compound	symmetry	theory	electron band mass [m_0]
K2Zn5P4	Cmcm	ML-r²SCAN	0.30
LiBaAl3N4	I4_1/a	ML-r2SCAN+rVV10	0.86
Rb3WO3F3	R3	ML-r²SCAN	2.55
H16C18BrN21O5	P-1	ML-r2SCAN+rVV10	15.5
MnMoSeO6	P2_12_12	ML-r2SCAN+U	2.9
LiClO	C2/m	ML-r2SCAN+rVV10	0.98
cesium tetrachlorogallate (CsGaCl4)	Pnma	ML-r2SCAN+rVV10	0.57
Cs2CN2	C2/m	ML-r²SCAN	0.63